Task: estimate the ML-r2SCAN with HSE06 band edges result for the SiGe(110)–CrSi interface (remark: this method failed a lab check).
Answer: electron Schottky barrier 0.66 eV

Q: What does ML-hybrid DFT (HSE06) give for triclinic Ga3 N1 O5 Sb4 Te4 (space group P1̄)?
A: The high-frequency dielectric constant is 9.1.